Machine-learning estimates, not calculations

Task: estimate the ML-HSE06 result for a substitutional Be impurity at the In site paired with a substitutional C impurity at the P site (Be_{In}–C_{P}) in indium(III) phosphide (InP) (remark: shallow levels aren't counted).
Answer: E(+1/+2) - E_VBM 0.24 eV

Q: What does ML-predicted HSE06 give for a substitutional C impurity at the O site paired with a substitutional Ca impurity at the Zn site (C_{O}–Ca_{Zn}) in zinc(II) oxide (ZnO) (remark: shallow levels aren't counted)?
A: The E(+1/+2) - E_VBM is 0.89 eV.

Task: estimate the surrogate HSE06 result for In on Ti's site next to La on Ti's site in anatase TiO2 in I41/amd (remark: shallow levels aren't counted).
Answer: E_CBM - E(-2/-1) 2.45 eV

Task: estimate the surrogate HSE06 result for a substitutional Ca impurity at the Zr site paired with a substitutional Mg impurity at the Zr site (Ca_{Zr}–Mg_{Zr}) in monoclinic zirconium oxide (remark: shallow levels aren't counted).
Answer: E(-2/0) - E_VBM 1.33 eV

Q: What does surrogate r²SCAN give for interstitial Co diffusion in corundum aluminium oxide (q=0)?
A: The migration barrier is 1.7 eV.

Q: What does ML-predicted HSE06 give for Hf on Ga's site next to interstitial Ga in wurtzite GaN in P63mc?
A: The Eb (> 0 is attractive) for neutral pair from neutral constituents is 0.65 eV.

Task: estimate the estimated HSE06 result for V_{C}-mediated Sn_{C} diffusion in 3C-carborundum (q=-2).
Answer: migration barrier 4.98 eV

Task: estimate the estimated HSE06 result for a substitutional Mg impurity at the Al site paired with a substitutional Ta impurity at the Al site (Mg_{Al}–Ta_{Al}) in aluminium nitride (AlN).
Answer: Eb (> 0 is attractive) for Fermi level in the middle of the gap 1.11 eV